1. C<sub>3</sub>H<sub>16</sub>As<sub>2</sub>Br<sub>2</sub>O<sub>8</sub> (space group C2/c): ML-r²SCAN+SOC spin-splitting coefficient α<sub>CB</sub> 0.0000 eV Å
2. Ti10Cd9Ni6O35 (space group I4/mmm): ML-HSE06 estimated minimum direct band gap 3.26 eV
3. As4 Ca1 O14 Ra2 Zn1 (space group I4<sub>1</sub>22), at a temperature of 300 K: ML-r²SCAN median free path of the heat carriers 15.5 nm
4. GaIr<sub>4</sub>In<sub>2</sub>Sn<sub>4</sub> intermetallic (space group P4<sub>1</sub>22): ML-r²SCAN bulk modulus B 145 GPa
5. Na<sub>4</sub>ThW<sub>4</sub>O<sub>16</sub> (sodium thorium tungsten oxide) (space group I4<sub>1</sub>/a): ML-r²SCAN estimated direct-gap volume deformation potential a<sub>V</sub> -0.16 eV
6. La<sub>3</sub>Bi<sub>5</sub>O<sub>12</sub> (lanthanum bismuth oxide) (space group I-43m): ML-r²SCAN ZPE 49.5 meV/atom
7. Tl<sub>2</sub>YNpO<sub>6</sub> (thallium yttrium neptunium oxide) (space group Fm-3m): ML-r²SCAN+SOC conduction-band spin splitting 0.0 meV
8. H-terminated diamond(001) covered by Rh<sub>2</sub>P: ML-r²SCAN with HSE06 band edges (remark: this method failed a lab check) hole injection barrier 0.42 eV
9. Ir3 Ru2 Si1 W2 (space group P-3): ML-r²SCAN spectral reflectance R(λ) at 450 nm 58.8 %
10. C<sub>9</sub>H<sub>10</sub>FNO (space group P-1): ML-r²SCAN+rVV10 shifted to the HSE06 gap Abbe no. 23.6
11. MgPt<sub>4</sub>Al<sub>3</sub> intermetallic (space group R-3m): ML-r²SCAN spectral reflectance R(λ) at 650 nm 67.2 %
12. Ge(SO3)2 (space group P21/c), N on O's site, in the growth that favours it most: ML-r²SCAN with HSE06 band edges (remark: further charges may be stable) energy of formation for net charge +1 with the electron chemical potential at the VBM 1.73 eV
13. B2 O6 Sn1 Zr1 (space group R-3): ML-PBEsol ρ<sub>calc</sub> 4.46 g/cc
14. CuSc<sub>2</sub>S<sub>4</sub> (copper scandium sulfide) (space group Fd-3m), (111) face: ML-r²SCAN mean in-plane tensile surface stress -0.52 N/m
15. TiInPt3S2 (space group P4mm): ML-r²SCAN imaginary part of the dielectric constant due to interband transitions at 1.25 eV 18.7
16. Pb3Se4 (space group P2): ML-r²SCAN+rVV10 and r²SCAN maximum e<sub>31</sub>,f of a clamped film 0.62 C/m2
17. Au1 Cr1 P2 Se6 (space group C2), at a temperature of 300 K: ML-r²SCAN+rVV10 heat-capacity-weighted relative anharmonic linewidth (% of phonon frequency) 3.49
18. In<sub>2</sub>WO<sub>6</sub> (indium tungsten oxide) (space group I4<sub>1</sub>/acd), In vacancy, at the chemical potential limit most favorable to the defect: ML-r²SCAN with HSE06 band edges (remark: further charges may be stable) energy of formation for net charge +1 with the electron chemical potential at the VBM 3.29 eV
19. Na<sub>2</sub>MnCl<sub>4</sub> (sodium manganese chloride) (space group Pbam): ML-r²SCAN+U+rVV10 shifted to the HSE06 gap long-wavelength refractive index 1.69
20. SrAg<sub>5</sub>(0001)/cubic CdS(110) stack: ML-r²SCAN+rVV10 with HSE06 band edges (remark: this method failed a lab check) hole injection barrier 1.92 eV
21. CaSbO2Cl (space group P21/m): ML-r²SCAN+rVV10 shifted to the HSE06 gap n(589 nm) 2.01
22. BaSnBi intermetallic (space group Cmcm): ML-r²SCAN+rVV10 imaginary part of the dielectric constant due to interband transitions at 0.5 eV 46
23. NiPd2Zn3 (space group P4/mmm): ML-r²SCAN imaginary part of the relative permittivity at 633 nm 12.5
24. Cd<sub>5</sub>SrS<sub>6</sub> (cadmium strontium sulfide) (space group P-6m2), at a temperature of 300 K: ML-r²SCAN+rVV10 median free path of the heat carriers 26.2 nm
25. KLuO2 (space group P63/mmc): ML-r²SCAN+rVV10 maximum phonon wavenumber 554 cm⁻¹
26. Mg6Zr7Cu6Ge3N11 (space group Immm): ML-r²SCAN bulk modulus B 169 GPa
27. Ba1 Ca1 Ge4 O12 Ra1 Sr1 (space group P-1), at a temperature of 300 K: ML-r²SCAN+U phonon thermal diffusivity D<sub>ph</sub> 0.66 mm²/s
28. Ba1 Ge1 N2 (space group I-42d): ML-r²SCAN stiffness coefficient c<sub>11</sub> 199 GPa
29. ordered Sr<sub>0.5</sub>Ca<sub>0.5</sub>HfO<sub>3</sub> (space group Cmcm): ML-r²SCAN electron polaron binding energy 184 meV
30. Sr<sub>3</sub>CoAg<sub>3</sub> intermetallic (space group C2/m): ML-r²SCAN ΔE<sub>f</sub> with SOC -0.14 eV atom⁻¹
31. HoNiSb (space group Pnma): ML-r²SCAN figure of merit ρ<sub>0λ</sub> 64.0 ×10⁻¹⁶ Ω m²
32. Mg1 N12 P2 (space group Imma), at a temperature of 300 K: ML-r²SCAN median lifetime of the phonons responsible for heat conduction 2.47 ps